Estimates, from a fitted model

# ML-estimated highest optical mode frequency [cm⁻¹]; ML-estimated thermal conductivity κ [W/(m K)]; ML-estimated formation enthalpy [eV/atom]; ML-estimated Debye temperature [K]
Ti₃P₂W₄O₂₀, 1100 3.23 -2.5 420
Al₂CaGe₂S₈, 500 1.20 -1.1 301
Pr2MgSnO6, 670 3.46 -3.1 464
RhCs₂C₂ (P3̄m1), 1900 2.04 -0.02 168
O₁₂Sb₂SnSr₄Zn, 780 2.28 -2.5 428
Ca₂Cs₂Ge₂O₇, 810 1.57 -2.5 323
SnNF, 750 12.8 -1.1 415
Cs₆Ga₀.₉₂Na₀.₀₈Sb₃, 210 0.411 -0.58 113